{"formula": "non-crystalline C₀.₆₅Si₀.₃₅ (2.324 g/cc)", "xc": "ML-r2SCAN+rVV10", "remark": "a learned potential made the glass", "per-atom formation energy [eV per atom]": 0.51}
{"formula": "CsYb(BH₄)₄", "sg": "#15", "xc": "ML-r2SCAN", "remark": "without LO-TO splitting", "highest optical phonon frequency at Γ [1/cm]": 2655}
{"formula": "MoS₂ monolayer contacted by Pd(100)", "xc": "ML-r2SCAN+rVV10 with HSE06 band edges", "remark": "this method failed a lab check", "n-SBH [eV]": 0.94}
{"formula": "LaIr₂Al₂", "sg": "#129", "xc": "ML-r2SCAN", "predicted band gap [eV]": 0.00}
{"formula": "Ba₃MgTl₄Ga₄O₁₆ (103) surface", "sg": "#22", "xc": "ML-r2SCAN+rVV10", "ionisation energy [eV]": 5.66}
{"formula": "ZnBeTe₂", "sg": "#122", "xc": "ML-r2SCAN", "electronic contribution to the dielectric constant from r2SCAN": 7.34}
{"formula": "CsTlPbF₆", "sg": "#149", "case": "F(Cs) center", "xc": "ML-HSE06", "remark": "further charges may be stable", "E(+1/0) - E_VBM [eV]": 0.97}
{"formula": "non-crystalline Y₀.₆₃B₀.₃₃Si₀.₀₄OxNy (N/(N+O) = 0.5)", "xc": "ML-r2SCAN with HSE06's shift", "remark": "a learned potential made the glass; this method failed a lab check", "predicted Tauc bandgap E_g [eV]": 3.70}